Calculated results with some random noise added

An empty O lattice site and a single Ga atom replacing Hf on neighbouring sites in HfZrO4 (Pc) (an ordered alloy) was studied in approximate HSE06, where its complex binding energy, Ga_Hf(-1) + v_O(-1) → Ga_Hf–v_O(-2) equals 1.4 eV.
Within approximate HSE06, a single Mg atom replacing Sc paired with Al substituting for Sc at nearest-neighbour distance in cubic Sc2O3 is found to have a stabilization energy of the pair in Al_Sc(0) + Mg_Sc(-1) → Al_Sc–Mg_Sc(-1) of -0.01 eV.
An extra, interstitial H atom beside As at a Ge site in rutile GeO2 (P42/mnm) was studied in approximate HSE06, where its charge-conserving binding energy for As_Ge(-1) + H_i(+1) → As_Ge–H_i(0) equals 0.67 eV.
Substitutional Ca on the Zr site as a nearest neighbour of the Ca_Zr substitutional defect in monoclinic ZrO2 was studied in approximate HSE06 (remark: the host may rearrange around Ca_Zr–Ca_Zr(-2); the host may rearrange around Ca_Zr(0)), where its pair binding energy at total charge -2 equals 0.73 eV.
Within approximate HSE06, the 1NN complex of S substituting for O with Y on the Hf sublattice in monoclinic HfO2 (P21/c) (remark: a level of S_O–Y_Hf may be missing) is found to have a binding energy of the pair in charge state +3 of 1.13 eV.
Within approximate HSE06, the N_P-S_P pair in zinc-blende InP is found to have a binding energy, neutral complex from neutral partners of -0.2 eV.
Within approximate HSE06, the H_i defect immediately neighbouring an extra H atom between lattice sites in zircon, ZrSiO4 is found to have a binding energy (attraction positive) for H_i(-1) + H_i(-1) → H_i–H_i(-2) of -0.1 eV.
Within approximate HSE06, the 1NN complex of a vacancy on the Sn sublattice with F on the O sublattice in rutile SnO2 (P42/mnm) (remark: the host may rearrange around F_O–v_Sn(+1); F_O–v_Sn can rearrange into a lower defect; v_Sn(0) can rearrange into a lower defect; the host may rearrange around v_Sn(0); v_Sn can rearrange into a lower defect) is found to have a pair binding energy at total charge +1 of 1.44 eV.